Machine-learning estimates for possibly hypothetical materials:

ML-r²SCAN gives triclinic Cs2NaY4ReO9 in P-1 an E_f of -2.83 eV atom⁻¹. ML-r²SCAN+U+rVV10 predicts that Cu2CoF6 in C2/m has an E_f of -1.92 eV atom⁻¹. ML-r²SCAN gives cubic La4Rh3Mg9 in Pm-3m an E_f of -0.34 eV atom⁻¹. ML-r²SCAN+rVV10 predicts that rhombohedral SrMgInSb2 in R-3m has an E_f of -0.68 eV atom⁻¹.